Source of all values: a machine-learned model estimating the named method's output, not calculations or measurements. Some random noise has been added.

If you need the work of adhesion (energy per area to part the interface into relaxed surfaces, leaving the impurity where the energy is lower) for the interface between Ir(111) and fluorite-type SrF2(110) containing an amount of C equivalent to 0.13 ML (remark: this method failed a lab check: a work of adhesion's change between two substrates), estimated r2SCAN+rVV10 gives about 0.4 J/m2.
Based on estimated r2SCAN+rVV10, the relaxed separation energy per unit area for Sn(100) on NbC(001) (rock salt structure) with O impurities at 8.2e14 cm⁻² where the two meet (remark: this method has passed no lab check, and failed one on pairs that react) is estimated at 0.9 J/m2.
The short answer is that the estimated r2SCAN film-substrate work of separation (including relaxation, with the impurity remaining on the surface where it is more stable) for ruthenium diboride-type RuB2(110) coated with Ir(001), with 4.6 atoms of H per square nanometre at the boundary (remark: not checked against measurements) is about 3.7 J/m2.
With estimated r2SCAN+rVV10, the interfacial work of separation (both surfaces relaxed, impurity retained by the one that binds it more strongly) for anti-CdI2-type Ta2C(01-11) coated with TiN(001), with H at an areal density of 4.8 nm^-2 at the boundary (remark: this method has passed no lab check, and failed one on pairs that react) is about 1.88 J/m2.
The predicted relaxed work of separation for a layer of Na(110) on a substrate of Sn-ended 211 MAX-type Zr2SnC(0001) with Al at 12.2 atoms per nm² sandwiched between them (remark: not checked against measurements), using estimated r2SCAN, is about 1.0 J/m2.
Evaluating the work of separation (relaxed separated slabs minus the joined interface, per unit area, with the impurity on its preferred side) for an interface holding 1.2e15 atoms/cm² of F between Sb(0001) and Zr-ended aluminium diboride-type ZrB2(0001) (remark: this method has passed no lab check, and failed one on pairs that react) with estimated r2SCAN+rVV10 gives about 0.4 J/m2.
According to estimated r2SCAN, the impurity-modified work of separation for the Cu(111)/ZrC(001) (rock salt structure) stack with 0.75 ML of N between the layers (remark: not checked against measurements) equals 0.8 J/m2.
Checked the estimated r2SCAN+rVV10 relaxed work of separation (cost per unit area of detaching the film, with the impurity on the more favourable face) for the Pb(111)/NaCl(001) (rock salt structure) interface after the addition of 5.6 atoms/nm² of H (remark: this method failed a lab check: a work of adhesion's change between two substrates) and got 0.15 J/m2.
Estimated r2SCAN+rVV10 impurity-modified work of separation for a layer of K(110) on a substrate of TiAl-ended Ti3AlC(001) (antiperovskite structure) with 7.2e14 atoms/cm² of F sandwiched between them (remark: this method has passed no lab check, and failed one on pairs that react): 0.9 J/m2.
Estimated r2SCAN+rVV10 puts the separation energy per unit area (after relaxation, impurity kept on the side that minimizes the energy) for TiN(001) bonded to OsO2(110) (rutile structure) with 7.5 atoms/nm² of S in between (remark: this method has passed no lab check, and failed one on pairs that react) at 2.1 J/m2.
